Estimates, from a fitted model

For each compound: ML-estimated bulk modulus [GPa]; ML-estimated Debye temperature [K]
BiBr6Ga is 12.5, 128
ClH2 is 4.58, 171
ZnGeSb2 is 57, 259
AlGdTi3Y (P63/mmc) is 72, 300
Al2CsF7 is 44.5, 383
Ho3AsO7 is 149, 428
IrBrO is 42.7, 183
Mn2H10Se2O13 is 32.2, 334
As4Ti3 is 105, 383
Hf2Li2O5 is 125, 458
Ba2LaNi2O8Ta is 126, 394
NiTe2Y6 (P-62m) is 60, 223
As0.56Sb0.44 is 44.9, 239
Ti3Si0.07Ge0.93C2 is 186, 728
As3SiZr3 is 121, 386
Zr3GaBi is 104, 269